Surrogate-model predictions

[ML-r2SCAN+rVV10] P6/mmm VB2(10-11)/P63/mmc PtSb(10-10) stack: work of separation = 1.4 J/m²
[ML-r2SCAN+rVV10] interface between In(101) and Pd2Si(10−11) (remark: this method has passed no lab check, and failed one on pairs that react): work of separation = 1.9 J/m²
[ML-r2SCAN+rVV10] Pm-3m ThTe(111) on P6/mmm NbB2(0001): work of separation = 3.9 J/m²
[ML-r2SCAN+rVV10] Pm-3m VRh3(100)/P4/mmm FePt(101) stack: work of separation = 4.7 J/m²
[ML-r2SCAN+rVV10] P-3m1 SnSe2(0001)/P63/mmc GaSe(0001) stack: work of separation = 0.3 J/m²
[ML-r2SCAN+rVV10] I4/mmm Sr2ZnN2(001) on R-3m NaRhO2(10-14): work of separation = 1.1 J/m²
[ML-r2SCAN+rVV10] C2/m Hf2Te(001)/Immm K2PtS2(011) stack (remark: this method failed a lab check: work of separation): work of separation = 0.5 J/m²
[ML-r2SCAN+rVV10] P63/mmc Ti3Al(10-10) on I-4 Zr3Te(100): work of separation = 3.1 J/m²